Machine-learning estimates, not calculations

1. film of W(110) on scheelite-structured LiYF4(112): estimated r2SCAN+rVV10 (remark: this method failed a lab check: a work of adhesion's change between two substrates) work of separation 0.6 J/m^2
2. Y3Ge5(001) (Fdd2)/NaBr(110) (Fm-3m) interface: estimated r2SCAN+rVV10 (remark: this method failed a lab check: work of separation) work of separation 0.3 J/m^2
3. Cu3Ge(001) (Pmmn)/LaZn5(10-10) (P6/mmm) interface: estimated r2SCAN+rVV10 work of separation 2.9 J/m^2
4. Sc5Si3(10-10) (P6_3/mcm)/Zr2InN(0001) (P6_3/mmc) interface: estimated r2SCAN+rVV10 work of separation 3.5 J/m^2
5. Ti5Al2C3(0001) (R-3m)/Na2PtO2(011) (Immm) interface: estimated r2SCAN+rVV10 (remark: this method failed a lab check: work of separation) work of separation 1.9 J/m^2
6. CuInSe2(101) (I-42d)/AlWO4(20-1) (C2/m) interface: estimated r2SCAN+rVV10 work of separation 0.7 J/m^2
7. SiTe2(0001) (P-3m1)/Ti2GaN(0001) (P6_3/mmc) interface: estimated r2SCAN+rVV10 work of separation 3.5 J/m^2
8. TiAl3(101) (I4/mmm)/ZrSi2(001) (Cmcm) interface: estimated r2SCAN+rVV10 work of separation 3 J/m^2